Within ML-r2SCAN, La5GeAs2 [I4/mcm] is found to have a longitudinal sound speed of 3.76 km/s.
orthorhombic Fe4 Ga2 Tm1 [Pnnm, no. 58] was studied in ML-r2SCAN, where its longitudinal sound speed equals 4.84 km/s.
Within ML-r²SCAN+rVV10, Y4AsTe4 [C2/m] is found to have a longitudinal sound speed of 4.12 km/s.
Within ML-r2SCAN, Rh2ZnGa [Fm-3m] is found to have a longitudinal sound speed of 5.66 km/s.
Within ML-r2SCAN, orthorhombic Ni3 Se8 Ta2 [Pbam, no. 55] is found to have a longitudinal sound speed of 3.04 km/s.
rhombohedral Ir8 La3 Sr1 [R3m, no. 160] was studied in ML-r2SCAN, where its longitudinal sound speed equals 4.12 km/s.
Within ML-r2SCAN, Ba5Al2Sb [I4/mcm] is found to have a longitudinal sound speed of 2.94 km/s.
Within ML-r²SCAN+rVV10, Ca4SbAs2 [I-42d] is found to have a longitudinal sound speed of 4.46 km/s.
Eu4P2O [I4/mmm] was studied in ML-r²SCAN+rVV10, where its longitudinal sound speed equals 3.93 km/s.
Within ML-r2SCAN, orthorhombic Ga2 Ir1 Rh2 [Immm, no. 71] is found to have a longitudinal sound speed of 5.10 km/s.
Within ML-r2SCAN, triclinic Ag5 Si2 Zn2 [P-1, no. 2] is found to have a longitudinal sound speed of 3.95 km/s.
tetragonal Al1 O7 P2 Y1 [I4_1/a, no. 88] was studied in ML-r²SCAN+U, where its longitudinal sound speed equals 7.40 km/s.
Within ML-r2SCAN, Cu2TeS3 [Cc] is found to have a longitudinal sound speed of 4.11 km/s.
Within ML-r²SCAN+rVV10, SrMgAg2Bi4 [I4mm] is found to have a longitudinal sound speed of 2.74 km/s.
cubic Cd1 S4 Sc2 [Fd-3m, no. 227] was studied in ML-r2SCAN, where its longitudinal sound speed equals 5.67 km/s.
triclinic Ba1 Ga2 O4 [P-1, no. 2] was studied in ML-r2SCAN, where its longitudinal sound speed equals 4.70 km/s.
Ca2Au2Ni [P4/mbm] was studied in ML-r2SCAN, where its longitudinal sound speed equals 3.47 km/s.
Within ML-r2SCAN, monoclinic Au1 Co4 In1 Pt4 [C2/c, no. 15] is found to have a longitudinal sound speed of 4.28 km/s.
Within ML-r2SCAN, tetragonal Au1 Ga1 Ti2 [P4/mmm, no. 123] is found to have a longitudinal sound speed of 4.90 km/s.
Within ML-r²SCAN+rVV10, orthorhombic Cl1 N1 O6 Pt1 [Ama2, no. 40] is found to have a longitudinal sound speed of 3.26 km/s.
Within ML-r²SCAN+rVV10, orthorhombic As9 Ca2 Cs2 Mg9 Ni4 [Cmm2, no. 35] is found to have a longitudinal sound speed of 4.57 km/s.
BiAlSb2O8 [P-3m1] was studied in ML-r2SCAN, where its longitudinal sound speed equals 6.08 km/s.
Within ML-r2SCAN, orthorhombic Hf1 O1 Ti2 [Cmcm, no. 63] is found to have a longitudinal sound speed of 6.06 km/s.
tetragonal Ba1 Bi1 Ge1 Ir1 [P4/nmm, no. 129] was studied in ML-r2SCAN, where its longitudinal sound speed equals 3.14 km/s.
Mg3CoNiAuZn3 [P-6] was studied in ML-r2SCAN, where its longitudinal sound speed equals 4.50 km/s.
Within ML-r2SCAN, La2Ir3PdGa4 [Fddd] is found to have a longitudinal sound speed of 3.97 km/s.
monoclinic Ge1 In1 Se4 Y1 [P2_1, no. 4] was studied in ML-r²SCAN+rVV10, where its longitudinal sound speed equals 2.99 km/s.
Within ML-r2SCAN, tetragonal Hf2 Ni1 Pt5 [I4/mmm, no. 139] is found to have a longitudinal sound speed of 4.59 km/s.
Within ML-r²SCAN+rVV10, As16Se3O3 [P-1] is found to have a longitudinal sound speed of 2.86 km/s.
Ta6Mn2Tc2SN12 [P-6m2] was studied in ML-r2SCAN, where its longitudinal sound speed equals 6.53 km/s.
MgSiF6 [R-3] was studied in ML-r2SCAN, where its longitudinal sound speed equals 5.33 km/s.
Within ML-r2SCAN, tetragonal Ca5 Mg6 Si8 Zn2 [P4/mmm, no. 123] is found to have a longitudinal sound speed of 6.63 km/s.